Surrogate-model predictions for materials that may not exist (not calculations)

Within ML-DFT-r2SCAN, Ru3 Tm5 (space group P4/mmm, tetragonal) is found to have a bulk elastic modulus of 88 GPa.
a (110)-oriented Ga4 Pd4 Rb1 surface (space group I4/m, tetragonal) was studied in ML-DFT-r2SCAN, where its work function Φ equals 2.40 eV.
Within an ML model of a dielectric-dependent hybrid+SOC, the interface of BiGaO3 with KNbO3 on a (001) NdScO3 substrate (remark: this method failed a lab check) is found to have a VBO (BiGaO3 − KNbO3) of 0.61 eV.
Within ML-r2SCAN+rVV10, Hf27.7Ge5.7O66.7 glass (remark: a learned potential made the glass) is found to have a Young's modulus E of 136 GPa.
a (111)-oriented In1 Pd1 Sn1 surface (space group Fmmm, orthorhombic) was studied in ML-RPBE, where its O adsorption energy (RPBE) equals 0.98 eV.
Within ML-r2SCAN with HSE06 band edges, a native Zn interstitial (Zn_i) in F1 N1 Zn2 (space group Fd-3m, cubic) (in the growth that favours it most) (remark: further charges may be stable) is found to have a defect formation energy at mid-gap of 1.54 eV.
A H-site vacancy (V_H) in C11H10BrNO2 (space group P21, monoclinic) was studied in ML-DFT-HSE06 (remark: further charges may be stable), where its (0/+) level relative to the valence band maximum equals 1.13 eV.
Within ML-r2SCAN with HSE06 band edges, HfAl3 in contact with Ga2AsP (001) (remark: this method failed a lab check) is found to have an n-type barrier height of 0.88 eV.
Fe substituting for Zn (Fe_Zn) in Ce1 N2 Zn1 (space group P63/mmc, hexagonal) was studied in ML-DD-RSH-CAM (remark: further charges may be stable), where its acceptor ionization energy (-/0) equals 2.05 eV.
Within ML-DFT-r2SCAN, Al1 La2 N1 O3 (space group I4mm, tetragonal) is found to have a valence-band hole effective mass of 0.86 mₑ.
A neutral Te vacancy in Mn7Tl16Cd8Te32Pt (space group C222) (Te-rich) was studied in ML-r2SCAN+rVV10, where its formation energy E_f equals 1.12 eV.
Ga2 Mg4 N1 (space group I41/amd, tetragonal) was studied in ML-DFT-r2SCAN, where its formation energy per atom equals -0.44 eV/atom.
Within ML-DFT-r2SCAN, Co4 La1 P4 Y1 (space group P4/mmm, tetragonal) is found to have a plasma energy of 3.95 eV.
Rh(001) on Al2O3(0001) (corundum structure) was studied in ML-r2SCAN+rVV10 (remark: this method failed a lab check), where its ideal work of separation equals 1.54 J/m^2.
B9 Br16 Co3 Ni2 Sb9 V3 (space group P3m1, trigonal) was studied in ML-r2SCAN+rVV10, where its bulk elastic modulus equals 34.3 GPa.
Within ML-r2SCAN with HSE06 band edges, VGe2 in contact with GaN (10-10) (remark: this method failed a lab check) is found to have an n-type barrier height of 0.75 eV.
YBiTe3 (space group C2/c) was studied in ML-DFT-r2SCAN, where its static k value equals 27.9.
Sr3Sm2Ni3Mo5O24 (space group C2221) was studied in ML-DFT-HSE06, where its clamped-ion dielectric permittivity ε(∞) equals 4.06.
Within ML-r2SCAN+rVV10, Ba2 Ca1 P2 (space group Ibam, orthorhombic) is found to have a valence-band hole effective mass of 0.58 mₑ.
Within ML-r2SCAN+rVV10 with HSE06 band edges, O substituting for As (O_As) in As3 Ga1 Sn1 Zn1 (space group Cm, monoclinic) (in the growth that favours it most) (remark: further charges may be stable) is found to have a defect formation energy at mid-gap of 1.84 eV.
Within ML-DFT-r2SCAN, B24 Sc1 Zr1 (space group R-3m, rhombohedral) is found to have a plasma energy of 4.46 eV.
Within ML-DFT-r2SCAN, Cd2 Pd8 S1 (space group Immm, orthorhombic) is found to have a plasma energy of 3.50 eV.
Cl1 F27 O3 Sc4 Sn4 (space group C2/m, monoclinic) was studied in ML-r2SCAN+rVV10, where its estimated E_g equals 2.36 eV.
Ga4C3 (space group R-3m) was studied in ML-DFT-HSE06, where its clamped-ion dielectric permittivity ε(∞) equals 8.5.
Within ML-DFT-r2SCAN, Ge1 Li4 Si1 Sn2 Te8 (space group I-42m, tetragonal) is found to have an estimated E_g of 0.66 eV.
Cd2 Li1 Te4 Tl1 (space group Pc, monoclinic) was studied in ML-DFT-r2SCAN (remark: without LO-TO splitting), where its ω_max(Γ) equals 289 cm^-1.
Li vacancy in Li2SnTeSe2 (space group Cmc21) was studied in ML-DFT-HSE06 (remark: further charges may be stable), where its acceptor ionization energy (-/0) equals 0.61 eV.
CaLa3Fe3Pd2 (space group Pnnm) was studied in ML-DFT-r2SCAN, where its formation energy per atom equals -0.20 eV/atom.
RhSc4Sb7O24 (space group P2) was studied in ML-DFT-HSE06, where its estimated E_g equals 2.25 eV.
F4 Sr1 Zn1 (space group Cmc21, orthorhombic) was studied in ML-r2SCAN+rVV10 (remark: without LO-TO splitting), where its ω_max(Γ) equals 498 cm^-1.
Within ML-DFT-HSE06, BiCu6O8 (space group R-3) is found to have an estimated E_g of 0.03 eV.
K1 O2 Y1 (space group R-3m, rhombohedral) was studied in ML-DFT-r2SCAN, where its electronic contribution to the dielectric constant from r2SCAN equals 3.34.